WMnLaCaO₆ (Pc) / ML-r2SCAN+U / Curie–Weiss temperature: -66 K